Machine-learning estimates, not calculations

Calculations on a LaOS (111)/SrHCl (001) junction with ML-estimated r2SCAN+rVV10 yield a work per unit area to separate the interface into two free surfaces of 0.3 J m-2.

With ML-estimated r2SCAN+rVV10, we obtain for a TiO (201)/CoSi (110) junction a work per unit area to separate the interface into two free surfaces of 2.5 J m-2.

Calculations on I4/mmm Ba2ZrS4(001) on Pm-3m ScF3(100) with ML-estimated r2SCAN+rVV10 yield a work per unit area to separate the interface into two free surfaces of 0.6 J m-2.

With ML-estimated r2SCAN+rVV10, we obtain for a Ni$_{3}$C (10$\bar{1}$4)/TaRu (101) junction a work per unit area to separate the interface into two free surfaces of 4.5 J m-2.

With ML-estimated r2SCAN+rVV10, we obtain for a Nb$_{4}$N$_{5}$ (001)/RbCl (110) junction (remark: this method failed a lab check: work of separation) a work per unit area to separate the interface into two free surfaces of 0.6 J m-2.

Calculations on a Zr$_{5}$Si$_{3}$ (10$\bar{1}$0)/Ti$_{5}$Al$_{2}$C$_{3}$ (0001) junction with ML-estimated r2SCAN+rVV10 yield a work per unit area to separate the interface into two free surfaces of 4 J m-2.

With ML-estimated r2SCAN+rVV10, we obtain for Pmn21 Ag3PSe4(010) on I4/mmm Sr4As2O(110) a work per unit area to separate the interface into two free surfaces of 0.7 J m-2.

Calculations on a Co$_{2}$B (101)/WSe$_{2}$ (0001) junction with ML-estimated r2SCAN+rVV10 (remark: this method failed a lab check: work of separation) yield a work per unit area to separate the interface into two free surfaces of 0.8 J m-2.

With ML-estimated r2SCAN+rVV10, we obtain for Pnnm InS(100) on Pm-3m PbTiO3(100) a work per unit area to separate the interface into two free surfaces of 0.6 J m-2.

Calculations on a FePd (101)/TaN (10$\bar{1}$0) (P$\bar{6}$m2) junction with ML-estimated r2SCAN+rVV10 yield a work per unit area to separate the interface into two free surfaces of 2.2 J m-2.

Calculations on a Ge (110)/Na$_{2}$S$_{5}$ (110) junction with ML-estimated r2SCAN+rVV10 yield a work per unit area to separate the interface into two free surfaces of 0.7 J m-2.

With ML-estimated r2SCAN+rVV10, we obtain for a TaSi$_{2}$ (0001)/CrB$_{4}$ (001) junction a work per unit area to separate the interface into two free surfaces of 4.1 J m-2.